Estimates for ideal, clean interfaces

estimated r2SCAN+rVV10 run on orthorhombic LaGaO₃(110) on top of cubic Rb₂Se(111) finished: work per unit area to separate the interface into two free surfaces = 0.78 J/m2